A fitted model's guesses for known or invented materials (not calculations).

Q: What does ML-DD-RSH-CAM give for interstitial Ru in In2RuO5 in C2/c (remark: further charges may be stable)?
A: The trap level E_t − E_v (+/0) is 2.31 eV.

Task: estimate the ML-r²SCAN+rVV10 with HSE06 band edges result for interstitial H in HgIn4P4S in R3m (remark: further charges may be stable).
Answer: trap level E_t − E_v (+/0) 1.14 eV

Task: estimate the ML-r²SCAN with HSE06 band edges result for a fluorine dopant on an oxygen site in Lu2 O4 Ra1 in Pnma (remark: further charges may be stable).
Answer: trap level E_t − E_v (+/0) 4.68 eV

Q: What does ML-DD-RSH-CAM give for the nitrogen vacancy in B1 N3 Sr3 in P4/mmm (remark: further charges may be stable)?
A: The trap level E_t − E_v (+/0) is 1.85 eV.

Q: What does ML-r²SCAN+rVV10 with HSE06 band edges give for a neodymium dopant on a zinc site in Cd1 Se2 Zn1 in Cm (remark: further charges may be stable; 4f levels left out)?
A: The trap level E_t − E_v (+/0) is 1.82 eV.

Task: estimate the ML-DD-RSH-CAM result for a selenium-on-mercury antisite in Be3 Hg1 Se4 in P-43m (remark: further charges may be stable).
Answer: trap level E_t − E_v (+/0) 0.80 eV

Q: What does ML-HSE06 give for N on O's site in GeO2 in P21/c (remark: further charges may be stable)?
A: The trap level E_t − E_v (+/0) is 0.88 eV.

Q: What does ML-r²SCAN+rVV10 with HSE06 band edges give for S on F's site in BaSb2F12 in P-1 (remark: further charges may be stable)?
A: The trap level E_t − E_v (+/0) is 3.74 eV.

Q: What does ML-DD-RSH-CAM give for a gold-on-nitrogen antisite in Au1 Ca3 N3 in Pnma (remark: further charges may be stable)?
A: The trap level E_t − E_v (+/0) is 0.97 eV.

Task: estimate the ML-DD-RSH-CAM result for interstitial H in HgCd2S3 in Cc (remark: further charges may be stable).
Answer: trap level E_t − E_v (+/0) 1.92 eV

Task: estimate the ML-HSE06 result for Fe on Zn's site in Zn2TeSe in I-42d (remark: further charges may be stable).
Answer: trap level E_t − E_v (+/0) 0.16 eV

Task: estimate the ML-HSE06 result for a carbon dopant on a phosphorus site in B11 P1 Si2 in Cm (remark: further charges may be stable).
Answer: trap level E_t − E_v (+/0) 0.03 eV

Task: estimate the ML-HSE06 result for a selenium dopant on a phosphorus site in P10 Zn7 in Fdd2 (remark: further charges may be stable).
Answer: trap level E_t − E_v (+/0) 2.09 eV

Task: estimate the ML-r²SCAN+rVV10 with HSE06 band edges result for an iodine dopant on a selenium site in Ag1 P2 Sc1 Se6 in P-31c (remark: further charges may be stable).
Answer: trap level E_t − E_v (+/0) 1.12 eV

Q: What does ML-HSE06 give for an aluminum dopant on a zinc site in Cd1 S5 Zn4 in R3m (remark: further charges may be stable)?
A: The trap level E_t − E_v (+/0) is 2.74 eV.

Task: estimate the ML-HSE06 result for Se on N's site in Si2ON2 in Cmc21 (remark: further charges may be stable).
Answer: trap level E_t − E_v (+/0) 4.39 eV